Please note that all values here are machine-learned estimates of the indicated method's results, not actual calculations or measurements. Some random noise has been added.

With ML-predicted r²SCAN, the segregation energy per atom (most stable interface position minus a position inside the semiconductor) for Te on the Si sublattice placed at the V3B2-on-Si(001) interface (remark: an idealized interface) is -1.7 eV.
The ML-predicted r²SCAN result for the segregation energy (minimum dopant energy over interface sites minus its energy within the semiconductor) of the Zn interstitial at the Ti2Pd/Si(110) interface (remark: an idealized interface) is -2.4 eV.
What does ML-predicted r²SCAN give for the interfacial segregation energy (energy at the preferred interface site, taking the semiconductor interior as zero) of Pd5B2 on Si(111) with Au at an interstitial site at the interface (remark: an idealized interface)? about -2.14 eV.
Applied to Pb on Si(111) with the Sb_Si substitutional defect at the interface (remark: an idealized interface), ML-predicted r²SCAN gives the segregation energy (minimum dopant energy over interface sites minus its energy within the semiconductor) as -1.2 eV.
Turning to Be at a site normally held by Ge at the junction of V and Ge(110) (remark: an idealized interface), the ML-predicted r²SCAN dopant segregation energy amounts to about -0.76 eV.
With the ML-predicted r²SCAN functional, the best-site segregation energy for In at a site normally held by Si at the interface that Si(110) forms with TaB (remark: an idealized interface) works out to -1.36 eV.
In this work, the segregation energy per dopant atom for a single Cu interstitial at the Si(111) face beneath a layer of Yb3Ge5 (remark: an idealized interface) at the ML-predicted r²SCAN level is about -0.5 eV.
